Machine-learning estimates, not calculations

LaCuOS (001) with a NaBr (100) overlayer by ML-r2SCAN+rVV10 => ideal work of separation (W_sep) 0.74 J m-2
Ni3Sn4 (100) with an AlB2-type YSi2 (11-20) overlayer by ML-r2SCAN+rVV10 => ideal work of separation (W_sep) 2.56 J m-2
NbRh3 (110) with a HfB2 (10-11) overlayer by ML-r2SCAN+rVV10 => ideal work of separation (W_sep) 4.51 J m-2
Mg (0001) with a Dy (10-10) overlayer by ML-r2SCAN+rVV10 => ideal work of separation (W_sep) 1.53 J m-2
cubic GaN (110) with a Mo2C (010) overlayer by ML-r2SCAN+rVV10 (remark: this method failed a lab check: work of separation) => ideal work of separation (W_sep) 3.13 J m-2
Mg(0001) on VSi-ended V3Si(001) (A15 structure) by ML-r2SCAN+rVV10 (remark: this method has passed no lab check, and failed one on pairs that react) => separation work 2.2 J m-2
V2C (111) with a TiSe (10-10) overlayer by ML-r2SCAN+rVV10 => ideal work of separation (W_sep) 3.18 J m-2
Pm-3m VTc(111) on Fd-3m HfMo2(110) by ML-r2SCAN+rVV10 => ideal work of separation (W_sep) 5.52 J m-2
Hf (10-11) with a Pd5B2 (100) overlayer by ML-r2SCAN+rVV10 => ideal work of separation (W_sep) 4.27 J m-2
Ta2AlC (0001) with a NiB (110) overlayer by ML-r2SCAN+rVV10 => ideal work of separation (W_sep) 5.12 J m-2
hexagonal Co (0001) with an Y2C (0001) overlayer by ML-r2SCAN+rVV10 => ideal work of separation (W_sep) 3.35 J m-2
P-3m1 Ta2C(0001) on Pm-3m Cu3Au(111) by ML-r2SCAN+rVV10 => ideal work of separation (W_sep) 4.23 J m-2
YB2 (10-11) with a Tb (10-10) overlayer by ML-r2SCAN+rVV10 => ideal work of separation (W_sep) 2.53 J m-2
Ta2Ni (101) with a Pt (111) overlayer by ML-r2SCAN+rVV10 => ideal work of separation (W_sep) 5.91 J m-2
perovskite CaSnO3 (100) with a Rh (100) overlayer by ML-r2SCAN+rVV10 (remark: this method failed a lab check: work of separation) => ideal work of separation (W_sep) 2.48 J m-2
YSe (100) with a CoGe (001) overlayer by ML-r2SCAN+rVV10 => ideal work of separation (W_sep) 2.48 J m-2
K2Se3 (100) with a Te (10-10) overlayer by ML-r2SCAN+rVV10 => ideal work of separation (W_sep) 0.32 J m-2
I4/mmm NbGa3(001) on P63mc InN(11-20) by ML-r2SCAN+rVV10 (remark: this method failed a lab check: work of separation) => ideal work of separation (W_sep) 2.02 J m-2
CaO2H2 (0001) with a Ti2AlN (0001) overlayer by ML-r2SCAN+rVV10 (remark: this method failed a lab check: work of separation) => ideal work of separation (W_sep) 0.51 J m-2
Si3Ge (210) [diamond structure (310)] with a WS2 (0001) overlayer by ML-r2SCAN+rVV10 => ideal work of separation (W_sep) 0.45 J m-2
YSb (100) with a Mo3B2 (100) overlayer by ML-r2SCAN+rVV10 => ideal work of separation (W_sep) 2.76 J m-2
Xe (100) with a Ca2PI (0001) overlayer by ML-r2SCAN+rVV10 => ideal work of separation (W_sep) 0.14 J m-2
MgS (100) with a NaInS2 (10-14) overlayer by ML-r2SCAN+rVV10 => ideal work of separation (W_sep) 0.34 J m-2
P63/mmc Co(10-10) on R-3m Bi2Se3(0001) by ML-r2SCAN+rVV10 (remark: this method failed a lab check: work of separation) => ideal work of separation (W_sep) 1.45 J m-2